# Approximate values from a learned model for real and hypothetical materials

[ML-r²SCAN+rVV10] La2WO5(O2) (P212121, orthorhombic), (100) slab: γ_surf = 0.84 J/m²
[ML-r2SCAN] Ru4In13 (C2/m): bulk modulus = 89 GPa
[an ML model of a dielectric-dependent hybrid + SOC] Y0.5Bi0.5LuO3/Sr0.5Ca0.5ZrO3 interface grown on BaHf0.75Sn0.25O3(001) (remark: this method failed a lab check): Ev(Y0.5Bi0.5LuO3) - Ev(Sr0.5Ca0.5ZrO3) = 1.34 eV
[ML-r²SCAN+rVV10] SiC2N4(110) (Pn-3m) covered by MoP(10-11) (P-6m2) (remark: this method failed a lab check): interface separation energy = 0.80 J/m²